Surrogate-model predictions

## In(101) in contact with Ti-terminated Ti5Si3(10−11) (Mn5Si3 structure)
ML-estimated r2SCAN+rVV10 results
remark: this method has passed no lab check, and failed one on pairs that react
work of separation: 2.4 J/m²

## Hf2Ge(101) on top of Au(100)
ML-estimated r2SCAN+rVV10 results
work of separation: 3.3 J/m²

## CuGaSe2(110) on top of AlSb(110)
ML-estimated r2SCAN+rVV10 results
work of separation: 0.5 J/m²

## SnO2(110) on top of LaNbO4(110)
ML-estimated r2SCAN+rVV10 results
work of separation: 0.8 J/m²

## hexagonal NbN(10-10) on top of InPS4(100)
ML-estimated r2SCAN+rVV10 results
remark: this method failed a lab check: work of separation
work of separation: 0.3 J/m²

## Rb2O(111) on top of SnO2(100)
ML-estimated r2SCAN+rVV10 results
work of separation: 0.7 J/m²

## Fm-3m ThSe(100) on Pna21 BiInO3(010)
ML-estimated r2SCAN+rVV10 results
remark: this method failed a lab check: work of separation
work of separation: 2.9 J/m²

## Fm-3m Co2FeSi(111) on I-42d CdSiAs2(110)
ML-estimated r2SCAN+rVV10 results
remark: this method failed a lab check: work of separation
work of separation: 2.9 J/m²

## Re(0001) on CaWO4(001) (scheelite structure)
ML-estimated r2SCAN+rVV10 results
remark: this method failed a lab check: a work of adhesion's change between two substrates
work of separation: 0.9 J/m²

## LaSn3(100) on top of V3Si(111)
ML-estimated r2SCAN+rVV10 results
work of separation: 3 J/m²

## TaB(111) on top of Ta2B(101)
ML-estimated r2SCAN+rVV10 results
work of separation: 7.9 J/m²

## P42/mnm MgTa2O6(101) on P212121 ZnO2H2(001)
ML-estimated r2SCAN+rVV10 results
work of separation: 1.5 J/m²

## Mo(100) on top of Ba2ZnSb2(010)
ML-estimated r2SCAN+rVV10 results
remark: this method failed a lab check: work of separation
work of separation: 1.6 J/m²

## InF3(01-12) on top of Bi2Te3(0001)
ML-estimated r2SCAN+rVV10 results
work of separation: 0.2 J/m²

## Pt(100) on top of Gd2Ti2O7(100)
ML-estimated r2SCAN+rVV10 results
remark: this method failed a lab check: work of separation
work of separation: 1.3 J/m²

## Cmce Bi2TeO6(010) on Cmcm InPO4(011)
ML-estimated r2SCAN+rVV10 results
work of separation: 1.2 J/m²